1. cubic Ga4 Ge1 S4 (Pa-3): ML-DFT (r2SCAN) electron polaron binding 15 meV
2. Y2Sn3In3 (Pmmm): ML-DFT (r2SCAN) Poisson ratio 0.36
3. Zr8Co5As2P3 (Pm): ML-DFT (r2SCAN) resistivity times mean free path 31 ×10⁻¹⁶ Ω m²
4. rhombohedral Ge2 Ni3 Ti2 (R3m): ML-DFT (r2SCAN) spin polarisation of current 45 %
5. La8Ir3Au3C (R-3m): ML-DFT (r2SCAN) permittivity at 633 nm (ε1) -2
6. orthorhombic Al2 Co1 Si2 (Pnma): ML-DFT (r2SCAN) interband ε2 (0.5 eV) 42
7. orthorhombic Ag2 Ba1 Ge1 S4 (Pmn2_1): ML-DFT (r2SCAN) vibrational free energy (600 K) -185 meV/atom
8. Ta(110) on Mo2N(100) (anti-anatase structure): ML-r2SCAN+rVV10 (remark: this method failed a lab check) work of adhesion (at most twice the metal's surface energy) 4.7 J/m²
9. tetragonal Al3 Au1 Cu4 (P4/mmm): ML-DFT (r2SCAN) interband ε2 (1.5 eV) 26
10. monoclinic Bi2 Se3 Te1 (Pm): ML-r2SCAN+rVV10 elastic constant (C44) 16 GPa
11. orthorhombic Rb1 S2 Tm1 (P2_12_12_1): ML-r2SCAN+rVV10 elastic constant (C33) 85 GPa
12. orthorhombic Mg1 O4 Si1 (Pnc2), at 300 K: ML-DFT (r2SCAN) median free path (heat carriers) 29 nm
13. triclinic C26H20B2O8 (P-1): ML-r2SCAN+rVV10 shifted to the HSE06 gap onset of direct absorption at 1 per μm 3.2 eV
14. GaPdPtAl (Pmmm): ML-DFT (r2SCAN) reflectance (450 nm) 45 %
15. Tb16YGaNi3P17 (C2/m): ML-DFT (r2SCAN) Young's modulus 151 GPa
16. tetragonal B1 Ba5 Zn2 (I4/mcm): ML-DFT (r2SCAN) rms Fermi velocity 2.2 ×10⁵ m/s
17. Ca16ZrNi7BiAs7 (Pnma): ML-r2SCAN+rVV10 lowest plasma frequency 0.2 eV
18. monoclinic Bi4 Ni1 S7 (Cm): ML-r2SCAN+rVV10 cohesive energy with spin-orbit coupling 3.2 eV/atom
19. monoclinic Ge6 La10 P1 Sb1 (Pm): ML-DFT (r2SCAN) rms Fermi velocity 1.9 ×10⁵ m/s
20. trigonal Au2 Ca3 Ge4 Nb4 Pt2 Y3 (P3m1): ML-DFT (r2SCAN) colour CIELAB (L*) 75
21. TlAuI6 (P-1): ML-r2SCAN+rVV10 hole density of states mass 2.2 m_e
22. hexagonal Se6 Ti5 V1 (P6_3cm): ML-DFT (r2SCAN) states at Fermi level with spin-orbit coupling 0.44 per eV per atom
23. niobium phosphide (101) on a tungsten disilicide (001) substrate, lattice match 2: ML-r2SCAN+rVV10 contact potential 0.0 eV
24. monoclinic F2 Mo5 (C2/m): ML-DFT (r2SCAN) elastic constant (C13) 109 GPa